ML-r²SCAN+rVV10 predicts that glassy 67.4TiO2-14.3Nb2O5-18.3WO3 (mol%) (remark: a learned potential made the glass) has a mean bond length of 1.93 Å.
ML-r²SCAN+rVV10 gives glassy Ge29Sn4S43Se24 (remark: a learned potential made the glass) a mean bond length of 2.31 Å.
ML-r²SCAN+rVV10 predicts that glassy 68.2GeO2-15.6In2O3-16.2HfO2 (mol%) (remark: a learned potential made the glass) has a mean bond length of 1.96 Å.
ML-r²SCAN+rVV10 gives glassy Si71C22Ba7 (density 2.183 g/cm³) (remark: a learned potential made the glass) a mean bond length of 2.26 Å.
ML-r²SCAN+rVV10 predicts that amorphous Co56B44 oxynitride with 37% N (remark: a learned potential made the glass) has a mean bond length of 1.83 Å.
ML-r²SCAN+rVV10 predicts that glassy 52TiO2-35ZrO2-13SnO2 (mol%) (remark: a learned potential made the glass) has a mean bond length of 2.04 Å.
ML-r²SCAN+rVV10 gives glassy 54.7HfO2-40SiO2-5.3Y2O3 (mol%) (remark: a learned potential made the glass) a mean bond length of 1.99 Å.
ML-r²SCAN+rVV10 gives glassy Ge20Si24Te56 (remark: a learned potential made the glass) a mean bond length of 2.58 Å.
ML-r²SCAN+rVV10 predicts that glassy 98ZrO2-2La2O3 (mol%) (remark: a learned potential made the glass) has a mean bond length of 2.15 Å.
ML-r²SCAN+rVV10 gives amorphous B42N34Si12H12 at 2.636 g/cm³ (remark: a learned potential made the glass) a mean bond length of 1.66 Å.
ML-r2SCAN predicts that melt-quenched amorphous Cu23Hf53Si24 (remark: a learned potential made the glass) has a mean bond length of 2.90 Å.
ML-r²SCAN+rVV10 gives amorphous Hf85Y15 oxide (remark: a learned potential made the glass) a mean bond length of 2.14 Å.